ML-r²SCAN predicts that TiMnZn₂₁Ir₂ [#162] has a formation energy from the elements of -0.1 eV atom⁻¹. ML-r2SCAN with hybrid band edges gives amorphous La1O0.91N0.39 on monolayer MoS2 (remark: a learned potential made the glass; this method failed a lab check) a conduction band offset (barrier for electrons) of 2.2 eV. ML-r2SCAN+rVV10 predicts that AgAcO₂ [#11] (for T = 300 K) has a lattice thermal conductivity κ_l in the absence of isotopic disorder of 7 W/mK. ML-G0W0 with spin-orbit coupling gives HgMg2BeSe4 [P-4m2] a predicted E_gap of 2.6 eV. ML-r²SCAN predicts that scandium dissolved at low concentration in indium [#194] has a ΔH_sol (elemental solute reference) of -0.7 eV. ML-PBEsol gives Ti₅Al₂GaN₄ [#164] a shear modulus of elasticity of 125 GPa. ML-r2SCAN+rVV10 gives monolayer ZrS2 on Mo(110) an ideal work of separation (unrelaxed) of 2.5 J m⁻². ML-r²SCAN gives Gd₃SbO₇ [#63] (for T = 300 K) a lattice thermal conductivity κ_l in the absence of isotopic disorder of 2.0 W/mK.